Estimates, from a fitted model

For each compound: ML-estimated band gap [eV]; ML-estimated isotropic shear modulus [GPa]; ML-estimated maximum zone-centre phonon frequency [meV]; ML-estimated enthalpy of formation from the elements [eV atom⁻¹]
Ba<sub>2</sub>AsSb<sub>0.85</sub>B<sub>0.15</sub>Se<sub>5</sub> | 1.4 15.4 52.5 -1.16
Bi1 F3 Sr3 Te3 | 1.1 22.6 34.7 -2.41
Ge8H8Pb2O4S | 1.5 13.8 249 -0.44
Bi<sub>0.9</sub>Dy<sub>0.1</sub>VO<sub>4</sub> (I4<sub>1</sub>/amd) | 2.7 35.4 113 -2.07
NaSb3O8 | 3.7 80 105 -1.68
I9 K3 Tb2 | 3.4 6.4 20.0 -1.63
Ag2 Fe1 Se4 Sn1 | 1.0 14.7 29.4 -0.31
Dy4 Hf1 O4 Te4 | 0.9 33.0 63.6 -2.74
In2Se0.35S2.65 | 2.0 22.5 42.8 -0.73
Na3B6AsO13 | 4.8 28.6 177 -2.44
Ga1 Nb1 O6 Te2 | 3.0 39.6 101 -1.81
Ge1 K1 La1 O4 | 5.5 36.6 96.6 -2.77
Cd4 K1 Se18 Tb9 | 1.9 19.6 27.2 -1.73
Ni<sub>0.85</sub>Mn<sub>0.15</sub>O | 3.7 85 62.0 -1.39
Mg<sub>2</sub>Bi<sub>1.55</sub>As<sub>0.45</sub>Se<sub>5</sub> | 1.0 22.1 33.7 -0.76
Y0.78In1.22O3 (Ia-3) | 3.7 65 80.6 -2.73
Dy3 S6 Y1 (P2<sub>1</sub>/m) | 2.3 35.9 42.8 -2.36
Gd0.01Sm1.99CuO4 | 1.7 68 66.9 -2.97
MoOSe<sub>0.4</sub>S<sub>0.6</sub> | 1.7 48.5 81.9 -1.41
Ni<sub>0.85</sub>Co<sub>0.15</sub>S<sub>2</sub> | 0.46 53 57.0 -0.43
BaZrTe<sub>0.04</sub>S<sub>2.96</sub> | 1.7 34.3 51.7 -2.09
Ag1 Ga1 O4 Zn2 | 2.3 29.4 85.3 -1.59
CuSbPbS1.6Se1.4 | 1.0 18.3 37.6 -0.36
Er<sub>0.5</sub>In<sub>0.5</sub>Te<sub>0.99</sub> | 0.50 19.8 18.2 -1.04